Estimates for ideal, clean interfaces

{"formula": "Au(111) on a ZnGa2O4(001) substrate", "xc": "ML-r²SCAN+rVV10", "remark": "this method failed a lab check: a work of adhesion's change between two substrates", "interfacial cleavage energy [J/m²]": 1}
{"formula": "P-6m2 WC(11-20) on Pm-3m LaZn(110)", "xc": "ML-r²SCAN+rVV10", "work of separation (WoS) [J/m²]": 3.2}